README: all listed values are machine-learned estimates of what the stated method would give and should not be cited as calculations or measurements. Some random noise has been added.

The best-site segregation energy (interface minus semiconductor interior) that estimated r²SCAN assigns to a substitutional Zn atom at the plane of contact between Ga and Si (111) (remark: an idealized interface) is -0.85 eV.
The interfacial segregation energy for an interstitial Sc atom placed at the Hf (hcp)-on-Si (001) interface (remark: an idealized interface), according to estimated r²SCAN, is about -2.2 eV.
In the estimated r²SCAN description of the N interstitial at the interface of Ga2O3 on Si (001) (remark: an idealized interface; a learned potential made the glass), the best-site segregation energy is about -2.40 eV.
The predicted interfacial segregation energy for Mg on the Si sublattice where Pd (fcc) meets Si (110) (remark: an idealized interface), using estimated r²SCAN, is -2.8 eV.
Going by estimated r²SCAN, the segregation energy (best interface site versus semiconductor bulk, negative values favour pile-up) for one B atom in an interstitial position at the interface that Si (111) forms with Al (remark: an idealized interface) should be -3.5 eV.
[estimated r²SCAN] The segregation energy (final minus initial energy as the dopant leaves the semiconductor interior for the best interface site) for interstitial Ag at the SiGe (110) face beneath a layer of Hf4CuSi4 (relaxed from COD 7213544) (remark: an idealized interface) is about -2.0 eV.
For the interfacial dopant segregation energy of Te on a host lattice site placed at the W5Si3-on-Si (111) interface (remark: an idealized interface), estimated r²SCAN yields -1.2 eV.
Based on estimated r²SCAN, the dopant segregation energy (best interface site relative to the semiconductor interior, negative if the interface is preferred) for the Ti interstitial at the interface between ErSb and Si (110) (remark: an idealized interface) is estimated at about -1.8 eV.
The segregation energy (negative when the best interface site is more stable than a site inside the semiconductor) obtained with estimated r²SCAN for TiSi2 (C54) on Ge (001) with Mn at an interstitial site at the interface (remark: an idealized interface) is -2.74 eV.
The entry for substitutional C at the interface that Si (111) forms with V3B2 (remark: an idealized interface) records the estimated r²SCAN bulk-to-interface transfer energy (dopant energy at the best interface site minus that in the semiconductor) as -0.85 eV.
Using estimated r²SCAN, we find that the segregation energy (dopant energy at the best interface site minus that inside the semiconductor) for substitutional In on the Si site placed at the Ir2Si (Co2Si type)-on-Si (111) interface (remark: an idealized interface) is about -1.6 eV.
Q: What is the estimated r²SCAN segregation energy for one Zr atom in an interstitial position in the interfacial region of Cr3Si/Si (001) (remark: an idealized interface)? A: -2.4 eV.
As for substitutional Zn on the Si site at the boundary between SiGe (110) and a film of Zr2Si (relaxed from COD 2310931) (remark: an idealized interface), the dopant segregation energy (best interface site relative to the semiconductor interior, negative if the interface is preferred) with estimated r²SCAN comes out at -1.1 eV.
